Machine-learning estimates for materials that may not exist (not simulated directly).

| crystal | method | remark | predicted Eg (Tauc) [eV] |
|---|---|---|---|
| melt-quenched amorphous SiGeBOx (Si:Ge:B = 38:39:23) | ML-r2SCAN with HSE06's shift | a learned potential made the glass; this method failed a lab check | 5.88 |
| amorphous Si68La23Ti9 oxide | ML-r2SCAN with HSE06's shift | a learned potential made the glass; this method failed a lab check | 4.86 |
| amorphous Hf58Al25Pd17 oxide | ML-r2SCAN with HSE06's shift | a learned potential made the glass; this method failed a lab check | 3.99 |
| melt-quenched amorphous Si-La-O-N (cation ratio Si:La = 83:17, N/(N+O) = 0.19) | ML-r2SCAN with HSE06's shift | a learned potential made the glass; this method failed a lab check | 5.53 |